# ML estimates

Sr0.5Ca0.5SnO3/BaTiO3 on YGa0.75Lu0.25O3(001) by an ML model of a dielectric-dependent hybrid + SOC (remark: this method failed a lab check) => ΔEc (BaTiO3 relative to Sr0.5Ca0.5SnO3) -0.72 eV
junction between LaScO3 and YGaO3 on a (001) K0.5Ag0.5TaO3 substrate by an ML model of a dielectric-dependent hybrid + SOC (remark: this method failed a lab check) => ΔEc (YGaO3 relative to LaScO3) -0.61 eV
La0.5Bi0.5InO3/LaAl0.5Sc0.5O3 on KTa0.5Nb0.5O3(001) by an ML model of a dielectric-dependent hybrid + SOC (remark: this method failed a lab check) => ΔEc (LaAl0.5Sc0.5O3 relative to La0.5Bi0.5InO3) 1.43 eV
LaLuO3/BaTiO3 on BaSnO3(001) by an ML model of a dielectric-dependent hybrid + SOC (remark: this method failed a lab check) => ΔEc (BaTiO3 relative to LaLuO3) -3.57 eV
junction between LaScO3 and YIn0.5Sc0.5O3 on a (001) PbZr0.75Ti0.25O3 substrate by an ML model of a dielectric-dependent hybrid + SOC (remark: this method failed a lab check) => ΔEc (YSc0.5In0.5O3 relative to LaScO3) 0.03 eV
junction between Ba0.5Ca0.5Hf0.25Sn0.75O3 and LaIn0.75Al0.25O3 on a (001) KSbO3 substrate by an ML model of a dielectric-dependent hybrid + SOC (remark: this method failed a lab check) => ΔEc (LaAl0.25In0.75O3 relative to Ba0.5Ca0.5Hf0.25Sn0.75O3) 0.94 eV
junction between β-Ga0.75Al1.25O3 and β-Al0.5In0.25Ga1.25O3 on a (001) β-Ga2O3 substrate by an ML model of a dielectric-dependent hybrid + SOC (remark: this method failed a lab check) => ΔEc (β-Al0.5In0.25Ga1.25O3 relative to β-Al1.25Ga0.75O3) -0.91 eV
CaSnO3/Ba0.5Sr0.5Sn0.25Ti0.75O3 on BiScO3(001) by an ML model of a dielectric-dependent hybrid + SOC (remark: this method failed a lab check) => ΔEc (Ba0.5Sr0.5Sn0.25Ti0.75O3 relative to CaSnO3) -0.36 eV
β-Al0.75In0.5Ga0.75O3/β-AlIn0.5Ga0.5O3 on β-In0.5Ga1.5O3(001) by an ML model of a dielectric-dependent hybrid + SOC (remark: this method failed a lab check) => ΔEc (β-AlIn0.5Ga0.5O3 relative to β-Al0.75In0.5Ga0.75O3) 0.07 eV
La0.5Bi0.5Al0.25Sc0.75O3/BaTi0.75Ge0.25O3 on Sr0.5Pb0.5SnO3(001) by an ML model of a dielectric-dependent hybrid + SOC (remark: this method failed a lab check) => ΔEc (BaTi0.75Ge0.25O3 relative to La0.5Bi0.5Al0.25Sc0.75O3) -1.15 eV
BaZr0.5Ti0.5O3/NaNbO3 on La0.5Y0.5ScO3(001) by an ML model of a dielectric-dependent hybrid + SOC (remark: this method failed a lab check) => ΔEc (NaNbO3 relative to BaZr0.5Ti0.5O3) -0.84 eV
junction between Pb0.5Ba0.5HfO3 and Ba0.5Pb0.5Sn0.25Ti0.75O3 on a (001) LSAT substrate by an ML model of a dielectric-dependent hybrid + SOC (remark: this method failed a lab check) => ΔEc (Ba0.5Pb0.5Sn0.25Ti0.75O3 relative to Ba0.5Pb0.5HfO3) -1.02 eV
junction between SrSnO3 and YScO3 on a (001) SrHfO3 substrate by an ML model of a dielectric-dependent hybrid + SOC (remark: this method failed a lab check) => ΔEc (YScO3 relative to SrSnO3) 2.96 eV
junction between β-Ga1.5Al0.5O3 and β-Ga0.75Al1.25O3 on a (010) β-Al0.25In0.5Ga1.25O3 substrate by an ML model of a dielectric-dependent hybrid + SOC (remark: this method failed a lab check) => ΔEc (β-Al1.25Ga0.75O3 relative to β-Al0.5Ga1.5O3) 0.75 eV
Ba0.5Pb0.5Hf0.5Ti0.5O3/BaHf0.5Sn0.5O3 on BaHf0.5Ti0.5O3(001) by an ML model of a dielectric-dependent hybrid + SOC (remark: this method failed a lab check) => ΔEc (BaHf0.5Sn0.5O3 relative to Ba0.5Pb0.5Hf0.5Ti0.5O3) 2.24 eV
BaTiO3/PbSnO3 on SrGeO3(001) by an ML model of a dielectric-dependent hybrid + SOC (remark: this method failed a lab check) => ΔEc (PbSnO3 relative to BaTiO3) 0.24 eV
junction between Y0.5La0.5ScO3 and Sr0.5Ca0.5Zr0.75Ti0.25O3 on a (001) KTaO3 substrate by an ML model of a dielectric-dependent hybrid + SOC (remark: this method failed a lab check) => ΔEc (Sr0.5Ca0.5Zr0.75Ti0.25O3 relative to La0.5Y0.5ScO3) -1.80 eV
junction between SrSnO3 and LaSc0.75Al0.25O3 on a (001) NdScO3 substrate by an ML model of a dielectric-dependent hybrid + SOC (remark: this method failed a lab check) => ΔEc (LaAl0.25Sc0.75O3 relative to SrSnO3) 2.55 eV
junction between LaGaO3 and BaZrO3 on a (001) LaInO3 substrate by an ML model of a dielectric-dependent hybrid + SOC (remark: this method failed a lab check) => ΔEc (BaZrO3 relative to LaGaO3) -0.16 eV
junction between Pb0.5Sr0.5HfO3 and BiGaO3 on a (001) LaScO3 substrate by an ML model of a dielectric-dependent hybrid + SOC (remark: this method failed a lab check) => ΔEc (BiGaO3 relative to Sr0.5Pb0.5HfO3) -1.16 eV
β-Al1.5Ga0.5O3/β-AlGaO3 on β-In0.25Ga1.75O3(010) by an ML model of a dielectric-dependent hybrid + SOC (remark: this method failed a lab check) => ΔEc (β-AlGaO3 relative to β-Al1.5Ga0.5O3) -0.37 eV
BiScO3/BaGeO3 on KTaO3(001) by an ML model of a dielectric-dependent hybrid + SOC (remark: this method failed a lab check) => ΔEc (BaGeO3 relative to BiScO3) -2.53 eV
junction between Sr0.5Ba0.5ZrO3 and Y0.5La0.5LuO3 on a (001) Sr0.5Pb0.5TiO3 substrate by an ML model of a dielectric-dependent hybrid + SOC (remark: this method failed a lab check) => ΔEc (La0.5Y0.5LuO3 relative to Ba0.5Sr0.5ZrO3) 2.00 eV
junction between PbTi0.5Sn0.5O3 and KTaO3 on a (001) KTa0.5Sb0.5O3 substrate by an ML model of a dielectric-dependent hybrid + SOC (remark: this method failed a lab check) => ΔEc (KTaO3 relative to PbSn0.5Ti0.5O3) -0.29 eV